Machine-learning estimates for materials that may not exist (not first-principles results):

## LaMg5Si2 (space group Immm)
ML-r2SCAN meta-GGA results
estimated bandgap: 0.00 eV

## amorphous Zr50Si28Pb22 oxide
ML-r²SCAN+rVV10 results
remark: a learned potential made the glass
energy of formation ΔEf: -3.08 eV/atom

## crystalline Ca3Si on amorphous HfSiO4
ML-r2SCAN meta-GGA results
remark: a learned potential made the glass; this method failed a lab check
EWF: 3.58 eV

## interface of Na0.5Ag0.5Ta0.5Nb0.5O3 with LaAlO3 on K0.5Na0.5Ta0.75Nb0.25O3(001)
an ML model of a dielectric-dependent hybrid with spin–orbit coupling results
remark: this method failed a lab check
CBM of LaAlO3 relative to Na0.5Ag0.5Ta0.5Nb0.5O3: 1.88 eV

## jimboite (Mn3(BO3)2)
ML-r²SCAN+U results
direction-averaged coefficient of linear thermal expansion (CLTE) at 300 K: 9.4 ppm/K

## HfTiMnRu (space group F-43m)
ML-revTPSS results
estimated bandgap: 0.00 eV

## amorphous Mo78Hf22 oxide
ML-r²SCAN+rVV10 results
remark: a learned potential made the glass
energy of formation ΔEf: -2.55 eV/atom

## ZrPo2Te3 (space group Cmcm)
ML-r²SCAN+D4 results
elastic shear modulus: 11.5 GPa

## Li3HfSc4HS9 (space group F222)
ML-r2SCAN meta-GGA results
electronic contribution to the dielectric constant: 6.57

## LiBO2 (space group Pna2_1)
ML-r2SCAN meta-GGA results
conduction-band effective mass: 0.62 mₑ

## Cu2Ni6Pd4W (space group P-62m)
ML-r2SCAN meta-GGA results
ΔEf: 0.02 eV/atom

## 66.3SiO2·14.3Al2O3·19.4ZrO2 glass
ML-r²SCAN+rVV10 results
remark: a learned potential made the glass
density ρ: 2.88 g/cm3

## YAg2Mg2FeTe2S12 (space group I4_1/acd), temperature: 300
ML-r2SCAN meta-GGA results
lattice contribution to the thermal conductivity at 300 K (directional average, single isotope per element, r2SCAN + BTE): 1.04 W m⁻¹ K⁻¹

## As14S86 glass
ML-r²SCAN+D3 results
remark: a learned potential made the glass
estimated electronic gap not counting tail states: 2.32 eV

## MoSe2 (space group R3m), niobium at the molybdenum position
ML-HSE06 hybrid DFT results
remark: further charges may be stable
(+1/0) thermodynamic transition level above the valence band edge: 0.01 eV

## P(010) (Cmce)/BeSe(110) (F-43m) interface
ML-r²SCAN+rVV10 results
remark: this method failed a lab check
work of separation: 0.23 J/m^2